the I-42d AgAlSe2 (101)/Cmcm MgTi2O5 (001) heterojunction was studied in ML-r2SCAN+rVV10 with HSE06 band edges, where its valence band offset (AgAlSe2 relative to MgTi2O5) equals 2.37 eV. Within ML-r2SCAN+rVV10 with HSE06 band edges, the P-3c1 Mg4Nb2O9 (0001)/Fd-3m Si (100) heterojunction is found to have a valence band offset (Mg4Nb2O9 relative to Si) of -3.44 eV. the C2/c LaNbO4 (22-1)/P3_221 SiO2 (10-10) heterojunction was studied in ML-r2SCAN+rVV10 with HSE06 band edges, where its valence band offset (LaNbO4 relative to SiO2) equals 1.03 eV. P-3m1 CaMg2Bi2(0001) on P63mc CdS(10-10) was studied in ML-r2SCAN+rVV10 with HSE06 band edges, where its valence band offset (CaMg2Bi2 relative to CdS) equals 2.19 eV. Within ML-r2SCAN+rVV10 with HSE06 band edges, the F-43m ZnS (110)/F-43m GaAs (110) heterojunction is found to have a valence band offset (ZnS relative to GaAs) of -1.57 eV. Within ML-r2SCAN+rVV10 with HSE06 band edges, the P6_3mc BeO (10-10)/P-43m Cu3NbS4 (110) heterojunction is found to have a valence band offset (BeO relative to Cu3NbS4) of -3.07 eV. the Fm-3m SrO (100)/Pm-3m BaSnO3 (110) heterojunction was studied in ML-r2SCAN+rVV10 with HSE06 band edges, where its valence band offset (SrO relative to BaSnO3) equals 1.82 eV. Within ML-r2SCAN+rVV10 with HSE06 band edges, the I4/mcm Ba3SiO5 (110)/P-31m BaSb2O6 (11-20) heterojunction is found to have a valence band offset (Ba3SiO5 relative to BaSb2O6) of 1.96 eV.